These calculated values have been blurred a little, so none is exact.

Modelling beryllium substituted for gallium or indium at the interface between In0.5Ga0.5P and the GaAs(001) substrate (1.56 x 10^14 cm^-2) with approximate HSE, one finds that the energy to transfer the dopant from the In0.5Ga0.5P interior to the interface is about -0.25 eV.
Using approximate HSE, we find that the charge-state transition level (1+/1−) under the CBM for the Si_La–Al_La center in A-La2O3 is about 0.9 eV.
The table lists the approximate r²SCAN binding energy Eb (Be_Al (q = -1) + S_N (q = +1) -> (Be_Al-S_N) (q = 0), > 0 is attractive) for the S_N–Be_Al center in wurtzite AlN (#186) as 1.51 eV.
The short answer is that the approximate HSE binding energy Eb (neutral defects, > 0 is attractive) for the Sn_Si–Au_Si center in diamond cubic Si is 0.28 eV.
The approximate r²SCAN data give the energy to transfer the dopant from the In0.5Al0.5P interior to the interface for Mg substituting for Al, Ga or In at the In0.5Al0.5P/In0.5Ga0.5P(001) interface (0.78 x 10^14 cm^-2) as about -0.1 eV.
Evaluating the free energy of grain boundary segregation for a solid solution of rhenium in copper at a temperature of 650 K with approximate r²SCAN gives -0.4 eV.
The short answer is that the approximate r²SCAN charge-state transition level (1−/2−) referenced to the VBM for the C_N–C_N center in w-AlN is about 2.7 eV.
Approximate HSE | a vacancy of Al next to a vacancy of O in θ-Al2O3 (C2/m) | charge-state transition level (2−/3−) referenced to the VBM | about 6.03 eV
Estimated energy to transfer the dopant from the In0.5Ga0.5As interior to the interface for sulfur substituted for arsenic or phosphorus at the interface between In0.5Ga0.5As and the InP(001) substrate (1.43 x 10^14 cm^-2) (approximate HSE): -0.05 eV.
Within approximate r²SCAN, the energy difference, interfacial interstitial minus principal interface site for the Li interstitial at the interface between Ge and the Si(001) substrate (1.69 x 10^14 cm^-2) comes to about 0.01 eV.
Approximate HSE predicts the binding energy Eb (neutral defects, > 0 is attractive) for the Mg_Hf–Al_Hf center in ordered Hf0.5Zr0.5O2 (#7, alloy with ordered site occupancy) (remark: the host may rearrange around Al_Hf–Mg_Hf(0); the host may rearrange around Mg_Hf(0)) to be about 1.7 eV.
For the segregation energy normalised per defect for a Σ3(112) CSL boundary in Mo hosting oxygen in interstitial void no. 3, the approximate r²SCAN value is about -1.4 eV.
Q: What is the approximate r²SCAN unrelaxed work of separation for the amorphous silica/CdCo interface (remark: a learned potential made the glass)? A: 0.08 J m⁻².
